Estimated by a model fitted to DFT

formula; space group; system; method; remark; result
HfZrO4; Pc; 1NN complex of a vacancy left by a missing O atom with Zn occupying one Zr site, an ordered alloy; ML-estimated HSE06; -; equilibrium binding energy at the conduction band's bottom 0.55 eV
ZnO; P63mc; N on interstitial sites in charge state +3, wurtzite; ML-r2SCAN; -; rate-limiting migration barrier 1.41 eV
zinc-blende GaAs; -; C_As-Zr_Ga complex; ML-HSE06; -; binding energy for all-neutral constituents 1.84 eV
monoclinic ZrO2; -; Hf_Zr-K_Zr complex; ML-estimated HSE06; -; binding energy (positive if they attract) (Hf_Zr(0) + K_Zr(-1) → Hf_Zr–K_Zr(-1)) 0.08 eV
wurtzite AlN; P63mc; one S atom in place of a host N atom paired with a single Se atom replacing N at nearest-neighbour distance; ML-HSE06; shallow levels aren't counted; energy of the +2/+1 transition above the valence band top 4.75 eV
β-Ga2O3; -; Ti on the Ga site beside Nb in place of one Ga atom; ML-HSE06; -; neutral-state association energy 0.03 eV
InGaZnO4; P2/m; Lu on the Ga sublattice in the first coordination shell of Zr occupying one In site, an ordered alloy; surrogate HSE06; -; binding energy for Lu_Ga(0) + Zr_In(+1) → Lu_Ga–Zr_In(+1) 0.13 eV
α-quartz SiO2; -; Cd_Si-N_O pair; ML-HSE06; shallow levels aren't counted; thermodynamic charge transition level (-1/-2) from the valence band 4.65 eV
quartz-type GeO2; -; first-neighbour pair formed by one Mn atom in an interstitial position and interstitial H; ML-estimated HSE06; -; energy released by the reaction H_i(+1) + Mn_i(-1) → H_i–Mn_i(0) 2.3 eV
Si-I; -; Cr on Si's site next to interstitial Cu; ML-HSE06; shallow levels aren't counted; ε(+1/0) above the valence band maximum 0.95 eV
rhombohedral LaAlO3; R-3c; N_O-Si_La complex; ML-estimated HSE06; -; Fermi-level-dependent binding energy at mid-gap 0.81 eV
rock-salt MgO; -; interstitial Mn with charge +3; ML-estimated r2SCAN; -; migration energy 0.96 eV
4H-SiC; -; nearest-neighbour configuration of Mn at an interstitial site and substitutional Ag on the C site; ML-estimated HSE06; shallow levels aren't counted; ε(+2/+1) − E_V 0.82 eV
HfSiO4; I41/amd; Mo atom at an interstitial site in the +1 charge state, zircon-type; ML-r2SCAN; -; migration energy 0.9 eV
zinc-blende ZnTe; -; B_Zn-Sn_Zn pair; ML-estimated HSE06; -; energy released by the reaction B_Zn(+1) + Sn_Zn(+2) → B_Zn–Sn_Zn(+3) -0.37 eV
alpha-Al2O3; R-3c; complex of substitutional Na on the Al sublattice and a vacancy on the O site; ML-HSE06; -; binding energy in the neutral charge state 7.97 eV
hexagonal La2O3; -; Zn at a La site beside Lu at a La site; estimated HSE06; -; binding energy (positive if they attract) (Lu_La(0) + Zn_La(0) → Lu_La–Zn_La(0)) 0.17 eV
BN; -; Se on N moving with a neighbouring V_N in the 0 charge state, zinc-blende; surrogate HSE06; -; rate-limiting migration barrier 7.83 eV
In2O3; Ia-3; Mo_In–V_In complex in charge state 0, bixbyite; ML-predicted r2SCAN; -; migration barrier 3.08 eV
monoclinic HfO2; P21/c; Na occupying one Hf site as a nearest neighbour of Y substituting for Hf; ML-estimated HSE06; -; energy released by the reaction Na_Hf(-3) + Y_Hf(-1) → Na_Hf–Y_Hf(-4) -0.56 eV
SiGe, ordered as zinc blende (the real alloy is random); -; N interstitial paired with F at an interstitial site at nearest-neighbour distance; estimated HSE06; -; pair binding energy for a Fermi level at the conduction band's bottom 0.15 eV
wurtzite GaN; -; one C atom in place of a host Ga atom adjacent to Nb on the Ga sublattice; estimated HSE06; shallow levels aren't counted; transition level above valence band (+3/+2) 1.79 eV
InP; F-43m; He migration by the interstitial mechanism, zinc-blende, charge 0; ML-estimated r2SCAN; -; rate-limiting migration barrier 0.8 eV
TiO2; P42/mnm; interstitial iron diffusion, rutile, charge +2; estimated r2SCAN; -; energy barrier for diffusion (excluding formation) 1.45 eV